These calculated values have been blurred a little, so none is exact.

In the case of the Vac_Hf–Vac_O pair in hafnon (hafnium silicate), the transition level above valence band (0/-2) from approximate PBE0 is about 1.9 eV.
Approximate PBE0 | the point defect As_Si in α-quartz silica (P3₂21, #154) | metastable transition level above valence band (0/-1) | about 4.79 eV
[approximate r2SCAN+rVV10 with HSE06 band edges] The valence offset (film less substrate) for tetragonal AlInP₂(112) [zincblende (110)] on orthorhombic Ag₅SbS₄(010) is about -0.20 eV.
As for the P_Si–Oᵢ pair in 4H-silicon carbide, the metastable transition level below conduction band (0/-1) with approximate DFT-HSE06 comes out at 0.99 eV.
The predicted binding energy (positive if they attract) (Hf_Si(-1) + Hf_Si(0) → Hf_Si–Hf_Si(-1)) for the Hf_Si–Hf_Si pair in β-silicon nitride, using approximate DFT-HSE06, is 0.48 eV.
Entry for the Be_B–Si_B pair in boron nitride (BN) (F4̄3m, #216): approximate DFT-HSE06 binding energy (positive if they attract) (between neutral defects) = about 6.23 eV.
